Estimated by a model fitted to DFT

Fm-3m Cu(110) on Pnma YF3(101) by ML-estimated r2SCAN+rVV10 (remark: this method failed a lab check: work of separation) → work of separation (WoS) 0.54 J/m²
cubic Li2S(110)/orthorhombic Ca2SnO4(010) by ML-estimated r2SCAN+rVV10 → work of separation (WoS) 1.51 J/m²